Surrogate-model predictions

Crystal	Space group	System	Functional	Remark	Result
rhombohedral perovskite lanthanum aluminate	-	Ba substituting for Al neighboring a missing O atom	surrogate HSE06	shallow levels aren't counted	(+3/+2) thermodynamic transition level above the valence band edge 0.81 eV
m-hafnium oxide	-	Cu interstitial neighboring a N interstitial	ML-predicted HSE06	-	association energy (positive means attraction) for Fermi level at the conduction band minimum 0.13 eV
θ-alumina	C2/m	Fe substituting for Al neighboring Te substituting for O	surrogate HSE06	shallow levels aren't counted	(+1/0) thermodynamic transition level below the conduction band edge 4.36 eV
4H-silicon carbide	P63mc	Ge substituting for Si neighboring a vanadium interstitial	ML-estimated HSE06	shallow levels aren't counted	(+2/+1) thermodynamic transition level above the valence band edge 1.44 eV
sinoite (disilicon dinitride oxide)	-	Ti substituting for Si neighboring a missing Si atom	surrogate HSE06	-	association energy (positive means attraction) for Fermi level in the middle of the gap 1.15 eV
C-type scandium oxide	-	F interstitial neighboring a vanadium interstitial	estimated HSE06	-	association energy (positive means attraction) for (F_i–vanadium_i)^{•••} formed from F_i^{×} + vanadium_i^{•••} 0.31 eV
diamond cubic silicon	-	S on a lattice site neighboring a Na interstitial	ML-HSE06	shallow levels aren't counted	(+1/0) thermodynamic transition level above the valence band edge 1.04 eV
cubic yttrium oxide	Ia-3	Ge substituting for Y neighboring a C interstitial	ML-predicted HSE06	shallow levels aren't counted	(+1/0) thermodynamic transition level above the valence band edge 3.47 eV
wurtzite gallium nitride	-	Cl interstitial neighboring a vanadium interstitial	surrogate HSE06	shallow levels aren't counted	(+1/0) thermodynamic transition level above the valence band edge 2.56 eV
wurtzite zinc oxide	P63mc	Li substituting for Zn neighboring Mo substituting for Zn	surrogate HSE06	shallow levels aren't counted	(+1/0) thermodynamic transition level below the conduction band edge 0.19 eV
zinc-blende indium phosphide	-	Mo hopping between interstitial positions, q=+4	ML-r2SCAN	-	migration barrier 1.76 eV
wurtzite aluminum nitride	-	Mn hopping between interstitial positions, q=+1	ML-HSE06	-	migration barrier 2.6 eV